| Formula | Theory | Remark | Interfacial work of separation [J m⁻²] |
|---|---|---|---|
| Ru(0001) coating on rutile-structured TiO₂(101) | ML-r2SCAN+rVV10 | this method failed a lab check | 1.78 |